Estimated by a model fitted to DFT

ML-estimated HSE06 predicts that a complex of Cl in place of one As atom and substitutional Lu on the B sublattice in c-BAs (remark: shallow levels aren't counted) has a E_C − ε(+2/+1) of 1.16 eV.
ML-predicted HSE06 predicts that As on O's site next to Mg on Hf's site in monoclinic HfO2 (remark: shallow levels aren't counted) has a ε(-1/-2) measured down from the conduction band edge of 2.5 eV.
ML-HSE06 gives a vacancy left by a missing P atom immediately neighbouring one Re atom in place of a host In atom in zinc-blende InP [F-43m] (remark: shallow levels aren't counted) a distance of the +1/0 level below the conduction band of 0.37 eV.
estimated HSE06 gives Ge on Sr's site next to Mg on Sr's site in tetragonal SrTiO3 [I4/mcm] (remark: shallow levels aren't counted) a charge transition level (0/-2) below the conduction band minimum of 0.04 eV.
ML-predicted HSE06 gives a complex of Cu substituting for Ga and interstitial Cr in β-Ga2O3 (remark: shallow levels aren't counted) a +3/+2 transition level relative to the CBM (downward) of 3.67 eV.
ML-predicted HSE06 predicts that one Li atom in an interstitial position directly beside an interstitial Cu atom in silicon (remark: shallow levels aren't counted) has a E_C − ε(+2/+1) of 0.54 eV.
ML-predicted HSE06 predicts that one F atom in place of a host Ge atom with O at an interstitial site as its nearest neighbour in diamond-cubic Ge [Fd-3m] (remark: shallow levels aren't counted) has a E_C − ε(+1/0) of 0.28 eV.
surrogate HSE06 predicts that La on Sn's site next to Zn on Sn's site in rutile SnO2 (remark: shallow levels aren't counted) has a 0/-1 transition level relative to the CBM (downward) of 1.74 eV.
estimated HSE06 gives a complex of one Nb atom in place of a host Zn atom and the C_i defect at nearest-neighbour separation in zinc-blende ZnSe (remark: shallow levels aren't counted) a transition level below conduction band (+2/+1) of 2.4 eV.
ML-HSE06 gives the S_C-Mn_i complex in 4H-SiC (remark: shallow levels aren't counted) a E_C − ε(+4/+3) of 3.11 eV.
ML-HSE06 predicts that a complex of the C-on-La substitution and interstitial Na at nearest-neighbour separation in hexagonal La2O3 (remark: shallow levels aren't counted) has a ε(-3/-4) measured down from the conduction band edge of 1.17 eV.
ML-predicted HSE06 predicts that Si on the C site paired with a Li interstitial in cubic diamond (C) (remark: shallow levels aren't counted) has a +1/0 transition level relative to the CBM (downward) of 0.98 eV.
estimated HSE06 gives a vacant N site adjacent to Nb occupying one Al site in wurtzite AlN (remark: shallow levels aren't counted) a transition level below conduction band (+1/0) of 2.26 eV.
ML-HSE06 gives a vacant O site immediately neighbouring C on the O sublattice in periclase (MgO) (remark: shallow levels aren't counted) a ε(-1/-2) measured down from the conduction band edge of 1.75 eV.
ML-predicted HSE06 predicts that a complex of Cl at a site normally held by N and a single Ti atom replacing Ga at nearest-neighbour separation in wurtzite GaN [P63mc] (remark: shallow levels aren't counted) has a ε(+3/+2) measured down from the conduction band edge of 1.72 eV.
ML-predicted HSE06 predicts that Na on Hf's site next to Re on Si's site in HfSiO4 [I41/amd] (remark: shallow levels aren't counted) has a ε(-2/-3) measured down from the conduction band edge of 1.86 eV.